Estimates from a network trained on simulations:

Compound  Space group  System  Method  E_form [eV]
CaIrIn  Pnma  neutral Ca vacancy, Ca-rich  ML-r2SCAN  3.00